Approximate values from a learned model for known or invented materials.

Calculations on In3Si4B2Te3As3 (P21/c, no. 14) (T/K = 300) with ML-r²SCAN+rVV10 yield a median phonon group velocity (heat-carrying modes) of 1.9 km/s. Calculations on SrV(PO4)2 (C2/m, no. 12) (T/K = 300) with ML-r²SCAN+U yield a median phonon group velocity (heat-carrying modes) of 2.9 km/s. Calculations on CrVMo2O6 (R3, no. 146) (T/K = 300) with ML-r²SCAN+U yield a median phonon group velocity (heat-carrying modes) of 3.7 km/s. With ML-DFT (r2SCAN), we obtain for ZnGa5Co9O20 (P1) (at 300 K) a median phonon group velocity (heat-carrying modes) of 3.8 km/s. With ML-DFT (r2SCAN), we obtain for ordered SnSe0.5S1.5 (Pmn21, no. 31) (T/K = 300) a median phonon group velocity (heat-carrying modes) of 2.6 km/s. With ML-r²SCAN+U+rVV10, we obtain for CoO2 (R-3m) (at 300 K) a median phonon group velocity (heat-carrying modes) of 5.5 km/s. With ML-DFT (r2SCAN), we obtain for Ca2YF7 (P21/c, no. 14) (T/K = 300) a median phonon group velocity (heat-carrying modes) of 2.9 km/s. Calculations on Ba2LaBr7 (P21/c, no. 14) (T/K = 300) with ML-DFT (r2SCAN) yield a median phonon group velocity (heat-carrying modes) of 1.4 km/s.